Compound, Symmetry, Functional, Electron band mass [mₑ]
InCrS3, Cmc21, ML-r2SCAN+rVV10, 2.19
HfSe₂O₈, "C2/m, no. 12", ML-r2SCAN+rVV10, 0.77
C₈H₁₃NO₇, "P1̄, no. 2", ML-r²SCAN, 7.3
CaSn₂Te₃ (calcium tin telluride), "I4/mmm, no. 139", ML-r2SCAN+rVV10, 0.167
C5H9N3O2, P21/c, ML-r2SCAN+rVV10, 5.6
Ba₂BRuO₆, "Fm3̄m, no. 225", ML-r²SCAN, 1.37
Mg3TiAl2WO9, C2/m, ML-r²SCAN, 3.5
K₃Tl₃CdF₈ (potassium thallium cadmium fluoride), "R3̄m, no. 166", ML-r²SCAN, 0.71
CsZnBP2O8, P-1, "ML-r2SCAN, without spin-orbit coupling, over all directions", 0.54
Sr₄YMoO₈ (strontium yttrium molybdenum oxide), "P1, no. 1", ML-r2SCAN+U, 2.8
Cr₃Tl₂K₄Cl₅F₁₀, "P1, no. 1", ML-r2SCAN+U+rVV10, 8.4
AlWO₅ (aluminum tungsten oxide), "P1̄, no. 2", ML-r²SCAN, 3.1
SrGaO(BO3), Pbam, ML-r²SCAN, 0.48
C₁₄H₃₂N₂O₈P₂, "P1̄, no. 2", ML-r2SCAN+rVV10, 2.55
B₁₇H₁₇N₂ClO₃, "P1̄, no. 2", ML-r2SCAN+rVV10, 9.0
Cs5PS4Cl2, P3121, ML-r2SCAN+rVV10, 1.09